C<sub>14</sub>H<sub>14</sub>Se<sub>2</sub>O<sub>2</sub>S (P-1) by ML-r2SCAN+rVV10 shifted to the HSE06 gap → Abbe no. 13.6
F<sub>6</sub>GaMgNa (P-31c) by ML-r2SCAN+U shifted to the HSE06 gap → Abbe no. 109
AgBr<sub>3</sub>I<sub>9</sub>MgNa<sub>3</sub>Sr<sub>3</sub> (P-1) by ML-r2SCAN+rVV10 shifted to the HSE06 gap → Abbe no. 25.3
Cl<sub>5</sub>Cs<sub>4</sub>F<sub>19</sub>K<sub>4</sub>Mg<sub>6</sub>Si (Cmcm) by ML-r2SCAN+rVV10 shifted to the HSE06 gap → Abbe no. 73
Hg<sub>2</sub>O<sub>7</sub>Te<sub>2</sub> (P-1) by ML-r2SCAN with independent particles and HSE06's gap → Abbe no. 18.2
Br<sub>6</sub>H<sub>12</sub>NiO<sub>3</sub>Ru<sub>15</sub> (P-1) by ML-r2SCAN+rVV10 shifted to the HSE06 gap → Abbe no. 7.8
Sr2CO3Br2 (I4/m) by ML-r2SCAN shifted to the HSE06 gap → Abbe no. 44.2
tin tetrachloride (Pca2<sub>1</sub>) by ML-r2SCAN+rVV10 shifted to the HSE06 gap → Abbe no. 30.3
LaY2GaO6 (P1) by ML-r2SCAN shifted to the HSE06 gap → Abbe no. 42.4
K2CoCl4 (P21/m) by ML-r2SCAN+U+rVV10 shifted to the HSE06 gap → Abbe no. 42.6
F<sub>32</sub>La<sub>6</sub>OPb<sub>8</sub> (R-3) by ML-r2SCAN shifted to the HSE06 gap+SOC → Abbe no. 37.9
KNa6SbO6 (R-3m) by ML-r2SCAN shifted to the HSE06 gap → Abbe no. 24.1
CaO<sub>7</sub>W<sub>2</sub> (P2<sub>1</sub>) by ML-r2SCAN shifted to the HSE06 gap → Abbe no. 27.0
CsSm(CO3)2 (C2/c) by ML-r2SCAN shifted to the HSE06 gap → Abbe no. 58.6
Bi<sub>3</sub>O<sub>19</sub>VW<sub>2</sub>Zr<sub>3</sub> (Ibam) by ML-r2SCAN shifted to the HSE06 gap → Abbe no. 20.9
CoO<sub>6</sub>SrTi<sub>2</sub> (C2/c) by ML-r2SCAN+U shifted to the HSE06 gap → Abbe no. 26.2
Br<sub>6</sub>NaRbSe (P-1) by ML-r2SCAN shifted to the HSE06 gap+SOC → Abbe no. 5.06
Mg(BF4)2 (C2/m) by ML-r2SCAN+rVV10 shifted to the HSE06 gap → Abbe no. 130
BaC<sub>2</sub>FeO<sub>6</sub> (P-1) by ML-r2SCAN+U shifted to the HSE06 gap → Abbe no. 47.6
NbO<sub>4</sub>Tl (P2/c) by ML-r2SCAN shifted to the HSE06 gap → Abbe no. 18.5
Cs<sub>3</sub>H<sub>5</sub>OTi (I4mm) by ML-r2SCAN shifted to the HSE06 gap → Abbe no. 19.9
CaO<sub>6</sub>PdTe (P312) by ML-r2SCAN shifted to the HSE06 gap → Abbe no. 16.3
F<sub>6</sub>GeLiSb (P3) by ML-r2SCAN shifted to the HSE06 gap+SOC → Abbe no. 31.3
AlC<sub>2</sub>N<sub>4</sub>Na (Pbcn) by ML-r2SCAN shifted to the HSE06 gap → Abbe no. 34.0